Surrogate-model predictions

We ran ML-predicted r²SCAN+rVV10 on a TiRu (110)/gold(I) bromide (001) junction (remark: this method failed a lab check: work of separation) and found that its work of separation is 1.68 J/m².
When a Nb2AlC (0001)/palladium ditelluride (0001) junction is calculated with ML-predicted r²SCAN+rVV10, the work of separation is 2.97 J/m².
We ran ML-predicted r²SCAN+rVV10 on Pm-3m ErMg(100) on Fd-3m YRh2(100) and found that its work of separation is 3.71 J/m².
When P-31m Li2ZrF6(10-10) on R-3c Fe2O3(10-11) is calculated with ML-predicted r²SCAN+rVV10, the work of separation is 0.95 J/m².